KxAg1−xTaO3 (x = 0.5)/PbHfO3 heterojunction (substrate: NdScO3(001)) by an ML model of a dielectric-dependent hybrid with spin–orbit coupling (remark: this method failed a lab check) => valence band offset ΔEv (positive if lower in PbHfO3) -0.64 eV
β-(AlxIn1−x)2O3 (x = 0.75)/β-(AlxGa1−x)2O3 (x = 0.625) heterojunction (substrate: β-Al0.75In0.5Ga0.75O3(010)) by an ML model of a dielectric-dependent hybrid with spin–orbit coupling (remark: this method failed a lab check) => valence band offset ΔEv (positive if lower in β-Al1.25Ga0.75O3) -0.20 eV
Sr0.5Pb0.5Hf0.75Ge0.25O3/K0.5Ag0.5Ta0.5Nb0.5O3 heterojunction (substrate: LaScO3(001)) by an ML model of a dielectric-dependent hybrid with spin–orbit coupling (remark: this method failed a lab check) => valence band offset ΔEv (positive if lower in K0.5Ag0.5Ta0.5Nb0.5O3) 0.50 eV
SrZrO3/AgTaxSb1−xO3 (x = 0.5) heterojunction (substrate: Ba0.5Sr0.5HfO3(001)) by an ML model of a dielectric-dependent hybrid with spin–orbit coupling (remark: this method failed a lab check) => valence band offset ΔEv (positive if lower in AgTa0.5Sb0.5O3) -0.77 eV
β-AlxIn1−xGaO3 (x = 0.5)/β-(AlxGa1−x)2O3 (x = 0.75) heterojunction (substrate: β-Al0.5In0.25Ga1.25O3(−201)) by an ML model of a dielectric-dependent hybrid with spin–orbit coupling (remark: this method failed a lab check) => valence band offset ΔEv (positive if lower in β-Al1.5Ga0.5O3) 0.74 eV
KNbO3/BaxSr1−xHfO3 (x = 0.5) heterojunction (substrate: BiAl0.75Sc0.25O3(001)) by an ML model of a dielectric-dependent hybrid with spin–orbit coupling (remark: this method failed a lab check) => valence band offset ΔEv (positive if lower in Ba0.5Sr0.5HfO3) 0.15 eV
BaZrO3/LaGaxSc1−xO3 (x = 0.25) heterojunction (substrate: SrGeO3(001)) by an ML model of a dielectric-dependent hybrid with spin–orbit coupling (remark: this method failed a lab check) => valence band offset ΔEv (positive if lower in LaGa0.25Sc0.75O3) -0.37 eV
LaInO3/CaSnO3 on Sr0.5Pb0.5SnO3(001) by an ML model of a dielectric-dependent hybrid with spin–orbit coupling (remark: this method failed a lab check) => valence band offset ΔEv (positive if lower in CaSnO3) 0.87 eV